Machine-learning estimates, not calculations

## alpha-quartz SiO2, F_O-K_i associate
estimated HSE06 hybrid DFT results
remark: shallow levels aren't counted
(0/2-) charge transition level above the VBM: 7.47 eV

## fluorite CaF2, La_Ca-Sn_Ca associate
ML-predicted HSE06 hybrid DFT results
pair binding energy (La_Ca^{+} + Sn_Ca^{0} → (La_Ca–Sn_Ca)^{+}, energy released on pairing): 0.15 eV

## ZnS [F-43m], Si migration by the vacancy mechanism, zinc-blende, on S's site, paired with a vacancy of S, charge +2
ML-HSE06 hybrid DFT results
migration barrier: 1.67 eV

## zincblende Si0.5Ge0.5 [No. 216], Bi_Ge-C_i associate, ordered alloy phase
surrogate HSE06 hybrid DFT results
pair binding energy (Bi_Ge^{+} + C_i^{-} → (Bi_Ge–C_i)^{0}, energy released on pairing): 0.64 eV

## monoclinic ZrO2 [No. 14], Ag_Zr-Ta_Zr associate
surrogate HSE06 hybrid DFT results
pair binding energy (Ag_Zr^{2-} + Ta_Zr^{+} → (Ag_Zr–Ta_Zr)^{-}, energy released on pairing): 0.56 eV

## wurtzite ZnO, Cu_Zn-Ta_Zn associate
ML-predicted HSE06 hybrid DFT results
remark: shallow levels aren't counted
(2+/+) charge transition level above the VBM: 2.14 eV

## bixbyite Y2O3 [No. 206], vanadium interstitial migration, +3 charge state
ML-predicted r2SCAN meta-GGA results
migration barrier: 1.8 eV

## zincblende ZnTe [No. 216], Al interstitial migration, neutral
ML-r2SCAN meta-GGA results
migration barrier: 0.97 eV

## θ-Al2O3 [No. 12], Mg interstitial migration, neutral
estimated r2SCAN meta-GGA results
migration barrier: 0.77 eV

## tetragonal SrTiO3 [I4/mcm], Na on Sr's site next to interstitial N
ML-predicted HSE06 hybrid DFT results
pair binding energy (Na_Sr^{-} + N_i^{-} → (Na_Sr–N_i)^{2-}, energy released on pairing): 0.06 eV

## 3C-SiC [F-43m], Sb on C's site next to interstitial Fe
surrogate HSE06 hybrid DFT results
pair binding energy (neutral pair from neutral constituents, energy released on pairing): 0.23 eV

## monoclinic ordered Hf0.5Zr0.5O2 [No. 7], As_Hf-C_O associate, ordered alloy phase
ML-estimated HSE06 hybrid DFT results
pair binding energy (As_Hf^{-} + C_O^{2-} → (As_Hf–C_O)^{3-}, energy released on pairing): 0.6 eV

## diamond cubic Si [No. 227], Se_Si-Fe_i associate
surrogate HSE06 hybrid DFT results
remark: shallow levels aren't counted
(+/0) charge transition level above the VBM: 0.76 eV

## rocksalt MgO [No. 225], B–vacancy pair moving on the Mg sublattice, -1 charge state
estimated HSE06 hybrid DFT results
migration barrier: 2.13 eV

## A-La2O3, Ge_La-Li_i associate
estimated HSE06 hybrid DFT results
pair binding energy (Fermi energy at mid-gap, energy released on pairing): 0.42 eV

## zircon-type ZrSiO4 [No. 141], vanadium interstitial migration, +3 charge state
ML-predicted HSE06 hybrid DFT results
migration barrier: 0.62 eV